Note: every value here is a machine-learned estimate of the named method's result; none was calculated or measured. Some random noise has been added.

In the surrogate r2SCAN description of the Ag (fcc)/Si(110) interface with an interstitial Nb atom (remark: an idealized interface), the interface segregation energy (lowest-energy interface site minus semiconductor bulk site) is -1.7 eV.
Surrogate r2SCAN puts the segregation energy for the Zr (hcp)/Si(111) interface with substitutional P on the Si site (remark: an idealized interface) at -1.47 eV.
As for Ag(001) deposited over 9.1e14 F atoms per square centimetre on SrO(001) (rock salt structure) (remark: not checked against measurements), the relaxed separation work (lower of the values for leaving the impurity on the film or on the substrate) with surrogate r2SCAN comes out at about 0.9 J/m².
For the Ni interstitial at the Si(110) face beneath a layer of Zr5Ge3 (Mn5Si3 type) (remark: an idealized interface), the interface segregation energy (referenced to the dopant inside the semiconductor, negative if the best interface site attracts it) at the surrogate r2SCAN level of theory is -1.82 eV.
Estimated binding energy (drop in energy from two distant neutral defects to one neutral pair) for an extra Ti atom between lattice sites paired with the Sr_W substitutional defect at nearest-neighbour distance in bulk 2H-WSe2 (surrogate HSE06): 1.96 eV.
We consider rutile-type SnO2(110) covered first with B at 0.41 monolayer coverage and then with Ni(111) (remark: this method failed a lab check: a work of adhesion's change between two substrates), for which the surrogate r2SCAN+rVV10 relaxed separation energy per unit area is 3.0 J/m2.
Using surrogate HSE06, we find that the pair binding energy for Ni at a site normally held by Si as a nearest neighbour of the C_Ge substitutional defect in SiGe (F-43m) (remark: all defects neutral) is 0.5 eV.
